Machine-learning estimates, not calculations

compound	symmetry	case	method	remark	result
magnesium oxide	-	Be_Mg-Zn_Mg complex	ML-estimated hybrid DFT (HSE06)	shallow levels aren't counted	transition level ε(+/2+) measured from the VBM 0.12 eV
HZO	Pc, monoclinic	Na_Hf-Ti_Hf complex, ordered alloy phase	estimated hybrid DFT (HSE06)	shallow levels aren't counted	transition level ε(3-/-) measured from the VBM 1.61 eV
4H-silicon carbide	-	P_Si-Sb_C complex	ML-estimated hybrid DFT (HSE06)	-	complex binding energy for neutral pair from neutral constituents (energy released on pairing) 0.73 eV
monoclinic gallium oxide	-	Mn_Ga-Naᵢ complex	estimated hybrid DFT (HSE06)	shallow levels aren't counted	transition level ε(0/+) measured from the VBM 2.3 eV
gallium arsenide	-	S_As-Clᵢ complex	ML-predicted hybrid DFT (HSE06)	-	complex binding energy for neutral pair from neutral constituents (energy released on pairing) 1.39 eV
monoclinic hafnium oxide	P2₁/c, monoclinic	La_Hf-Si_O complex	estimated hybrid DFT (HSE06)	shallow levels aren't counted	transition level ε(-/0) measured from the VBM 3.18 eV
alumina	R3̄c, rhombohedral	palladium diffusing interstitially, corundum, singly positive	ML-DFT (r2SCAN)	-	migration barrier 1.99 eV
zircon-type hafnium silicate	-	Sn_Hf-Siᵢ complex	estimated hybrid DFT (HSE06)	-	complex binding energy for neutral pair from neutral constituents (energy released on pairing) 2.66 eV
aluminum nitride	-	Sn_Al-Zr_Al complex	ML-hybrid DFT (HSE06)	-	complex binding energy for neutral pair from neutral constituents (energy released on pairing) 1.44 eV
A-lanthanum oxide	-	Cl_O-Sn_La complex	estimated hybrid DFT (HSE06)	-	complex binding energy for Cl_O⁰ + Sn_La³⁻ → (Cl_O-Sn_La)³⁻ (energy released on pairing) 1.1 eV
ZnS	F-43m	Ga migration by the interstitial mechanism, zinc-blende, charge +1	surrogate hybrid DFT (HSE06)	-	migration barrier 0.96 eV
monoclinic zirconia	P2₁/c, monoclinic	Y_Zr-V_Zr complex	ML-predicted hybrid DFT (HSE06)	shallow levels aren't counted	transition level ε(3-/-) measured from the VBM 2.14 eV
α-quartz SiO2	P3221	interstitial H next to interstitial vanadium (V, which isn't a vacancy)	surrogate hybrid DFT (HSE06)	-	complex binding energy for Hᵢ⁻ + vanadiumᵢ⁰ → (Hᵢ-vanadiumᵢ)⁻ (energy released on pairing) 0.77 eV
indium phosphide	-	fluorine atom occupying a phosphorus lattice site neighboring vanadium at an interstitial site	ML-hybrid DFT (HSE06)	-	complex binding energy for F_P²⁺ + vanadiumᵢ⁺ → (F_P-vanadiumᵢ)³⁺ (energy released on pairing) 0.1 eV
zinc selenide	-	F_Se-P_Se complex	ML-hybrid DFT (HSE06)	-	complex binding energy for F_Se⁺ + P_Se⁻ → (F_Se-P_Se)⁰ (energy released on pairing) 0.57 eV
gallium nitride	-	K_Ga-Si_Ga complex	ML-predicted hybrid DFT (HSE06)	-	complex binding energy for neutral pair from neutral constituents (energy released on pairing) 3.12 eV
gallium antimonide	-	As_Sb-Zn_Ga complex	estimated hybrid DFT (HSE06)	-	complex binding energy for As_Sb⁰ + Zn_Ga⁻ → (As_Sb-Zn_Ga)⁻ (energy released on pairing) 0.08 eV
tantalum nitride	P6̄m2, hexagonal	vacancy-assisted diffusion of substitutional bismuth on nitrogen sites, WC-type	estimated DFT (r2SCAN)	-	migration barrier 5.17 eV
beta-silicon nitride	P6₃/m, hexagonal	O_N-Re_Si complex	surrogate hybrid DFT (HSE06)	shallow levels aren't counted	transition level ε(0/+) measured from the VBM 3 eV
aluminum arsenide	-	La_Al-S_As complex	surrogate hybrid DFT (HSE06)	shallow levels aren't counted	transition level ε(-/0) measured from the VBM 2.07 eV
cubic scandium oxide	-	Ti_Sc-Hᵢ complex	ML-hybrid DFT (HSE06)	shallow levels aren't counted	transition level ε(0/2+) measured from the VBM 3.35 eV
Si2N2O	Cmc21	I migration by the interstitial mechanism, orthorhombic, charge +3	ML-DFT (r2SCAN)	-	migration barrier 1.28 eV
cubic yttrium oxide	-	C_O-Si_Y complex	estimated hybrid DFT (HSE06)	shallow levels aren't counted	transition level ε(5+/7+) measured from the VBM 1.7 eV
h-boron nitride	-	Nb_B-Niᵢ complex	ML-hybrid DFT (HSE06)	shallow levels aren't counted	transition level ε(-/0) measured from the VBM 4.64 eV
zinc oxide	-	ruthenium diffusing interstitially, singly positive	surrogate DFT (r2SCAN)	-	migration barrier 1 eV
beryllium oxide	P6₃mc, hexagonal	sulfur diffusing interstitially, wurtzite, doubly positive	surrogate hybrid DFT (HSE06)	-	migration barrier 1.85 eV
germanium	-	silicon diffusing interstitially, doubly positive	estimated DFT (r2SCAN)	-	migration barrier 1.03 eV
silicon	-	Cd_Si-W_Si complex	ML-hybrid DFT (HSE06)	-	complex binding energy for Cd_Si⁻ + W_Si²⁺ → (Cd_Si-W_Si)⁺ (energy released on pairing) 1.83 eV
lanthanum aluminate	R3̄c, rhombohedral	indium diffusing interstitially, rhombohedral, triply positive	estimated hybrid DFT (HSE06)	-	migration barrier 1.24 eV
bixbyite indium oxide	Ia3̄, cubic	Al_In-Crᵢ complex	ML-predicted hybrid DFT (HSE06)	-	complex binding energy for Al_In⁰ + Crᵢ³⁺ → (Al_In-Crᵢ)³⁺ (energy released on pairing) 0.58 eV
cuprous oxide	Pn3̄m, cubic	bromine diffusing interstitially, cuprite, singly positive	ML-predicted hybrid DFT (HSE06)	-	migration barrier 0.5 eV
rutile SnO2	P42/mnm	W on Sn's site next to interstitial Cr	ML-predicted hybrid DFT (HSE06)	-	complex binding energy for W_Sn²⁺ + Crᵢ²⁺ → (W_Sn-Crᵢ)⁴⁺ (energy released on pairing) -1.26 eV